Rough figures, taken from calculations and perturbed at random.

Within approximate r2SCAN with hybrid band edges, the electron barrier for the a-Al₀.₅Ga₀.₅O₁.₀₉N₀.₂₇/4H-SiC interface (remark: a learned potential made the glass; this method failed a lab check: barrier for electrons) comes to about -0.5 eV.
This section concerns orthorhombic ScSi (010)/tetragonal AlInAs₂ (100) [zincblende (110)] (remark: this method failed a lab check: a barrier's change between two metals on one substrate), whose electron barrier in approximate r2SCAN+rVV10 with HSE06 band edges is 0.98 eV.
In approximate r2SCAN+rVV10 with HSE06 band edges, the electron barrier associated with I4/mmm VNi3(112) on I41/amd TbPO4(110) (remark: this method failed a lab check: a barrier's change between two metals on one substrate; 4f levels left out) is about 3.3 eV.
Method: approximate r2SCAN+rVV10 with HSE06 band edges; property: electron barrier; structure: cubic LaPd₃ (100)/rhombohedral AgInO₂ (011̄2) (remark: this method failed a lab check: a barrier's change between two metals on one substrate); value: about 0.0 eV.
The predicted electron barrier for P4/mmm CoPt(101) on Fm-3m BaSe(100) (remark: this method failed a lab check: a barrier's change between two metals on one substrate), using approximate r2SCAN+rVV10 with HSE06 band edges, is 0.41 eV.
The approximate r2SCAN with hybrid band edges data give the electron barrier for amorphous Si0.9Tm0.1O1.95 on 4H-SiC (remark: a learned potential made the glass; this method failed a lab check: barrier for electrons; 4f levels left out) as about 2.55 eV.
As for amorphous Pr1O1.29N0.14 on 4H-SiC (remark: a learned potential made the glass; this method failed a lab check: barrier for electrons; 4f levels left out), the electron barrier with approximate r2SCAN with hybrid band edges comes out at -0.09 eV.
The approximate r2SCAN with HSE06 band edges prediction for the electron barrier of the NiGe/H-terminated diamond (110) contact (remark: this method failed its lab check) is about 4.9 eV.
With the approximate r2SCAN+rVV10 with HSE06 band edges functional, the electron barrier for rhombohedral PdCoO₂ (011̄5)/orthorhombic ThS₂ (001) (remark: this method failed a lab check: a barrier's change between two metals on one substrate) works out to 0.30 eV.
Within the approximate r2SCAN+rVV10 with HSE06 band edges approximation, the electron barrier for Fm-3m PaAs(100) on F-43m InP(100) (remark: this method failed a lab check: a barrier's change between two metals on one substrate) takes the value about 0.55 eV.
